Surrogate-model predictions

{"compound": "film of Cu3Au(111) on B-terminated Ta2B(001)", "method": "estimated r2SCAN+rVV10", "remark": "this method has passed no lab check, and failed one on pairs that react", "interface separation energy [J m-2]": 3.4}
{"compound": "I-42d AgInSe2(101) on I4/mmm Ba2ZrO4(110)", "method": "estimated r2SCAN+rVV10", "work of separation per unit area [J m-2]": 1.1}
{"compound": "NaBr(100) [Fm-3m] grown on Sr2PdO3(001) [Immm]", "method": "estimated r2SCAN+rVV10", "work of separation per unit area [J m-2]": 0.6}
{"compound": "PdCu3(100) [Pm-3m] grown on CuSbS2(001) [Pnma]", "method": "estimated r2SCAN+rVV10", "remark": "this method failed a lab check: work of separation", "work of separation per unit area [J m-2]": 1.5}
{"compound": "I-43d Bi4Si3O12(100) on Pnna GeAsSe(001)", "method": "estimated r2SCAN+rVV10", "work of separation per unit area [J m-2]": 0.2}
{"compound": "Nb2GaC(0001) [P63/mmc] grown on Bi2Al4O9(010) [Pbam]", "method": "estimated r2SCAN+rVV10", "remark": "this method failed a lab check: work of separation", "work of separation per unit area [J m-2]": 2.8}
{"compound": "Fm-3m TbTe(100) on I-43d Cu15Si4(100)", "method": "estimated r2SCAN+rVV10", "work of separation per unit area [J m-2]": 1.6}
{"compound": "LaGa2(10-12) [P6/mmm] grown on TaN(10-10) [P-6m2]", "method": "estimated r2SCAN+rVV10", "work of separation per unit area [J m-2]": 1.7}
{"compound": "YPt3(110) [Pm-3m] grown on CaMg2Sb2(0001) [P-3m1]", "method": "estimated r2SCAN+rVV10", "remark": "this method failed a lab check: work of separation", "work of separation per unit area [J m-2]": 2.9}
{"compound": "BaZnO2(10-10) [P3121] grown on Nd2O3(01-11) [P-3m1]", "method": "estimated r2SCAN+rVV10", "work of separation per unit area [J m-2]": 1.5}
{"compound": "Pr2O2S(0001) [P-3m1] grown on SrY2O4(100) [Pnma]", "method": "estimated r2SCAN+rVV10", "work of separation per unit area [J m-2]": 0.8}
{"compound": "CuSe2(101) [Pnnm] grown on InP(110) [F-43m]", "method": "estimated r2SCAN+rVV10", "remark": "this method failed a lab check: work of separation", "work of separation per unit area [J m-2]": 0.6}